At the ML-r2SCAN+rVV10 with HSE06 band edges level, cadmium bromide (0001) [P6_3mc] [4H polytype] covered by yttrium fluoride (101) [Pnma] shows a valence-band edge of YF3 above that of CdBr2 of -2.90 eV.

According to ML-r²SCAN, the (11-20) As surface [#194] has a surface energy γ of 0.50 J m⁻².

At the ML-r²SCAN level, the (102) TaPdW surface [#129] shows a surface energy γ of 2.74 J m⁻².

At the ML-HSE06 level, Cs9Sc12TlHg6Au2 [#25] shows an estimated E_gap of 0.00 eV.

At the ML-HSE06 level, the (01-12) surface of Y6SeO12 [R-3] (from the bulk band edges) shows an IP of 6.07 eV.

At the ML model of a learned potential level, amorphous Se0.48Te0.31Ga0.15Si0.06 shows a mass density ρm of 4.68 g cm⁻³.

At the ML-r²SCAN level, MgZn6Ga6 [#35] shows a bulk modulus of 69 GPa.

At the ML-r2SCAN+rVV10 level, Ca(SeCN)2 [C2/c] shows a shear modulus μ of 14.8 GPa.

At the ML-r²SCAN level, the (0001) TaWC surface [#157] shows a surface energy γ of 2.98 J m⁻².

At the ML-r2SCAN+rVV10 level, HgInSeBr [#156] shows a shear modulus μ of 7.8 GPa.

At the ML-r²SCAN level, the indium arsenide (110)/copper disulfide interface shows an interface energy E_int of 0.07 J m⁻².

According to ML-r2SCAN+rVV10, a gold(100) contact to monolayer platinum diselenide has a work of adhesion W_adh for rigid separation of 0.90 J m⁻².